Calculated results with some random noise added

hexagonal La2O3, substitutional Ge on the La sublattice paired with a vacancy on the O site by approximate HSE06 -> fixed-charge binding energy (q = +1) 1.19 eV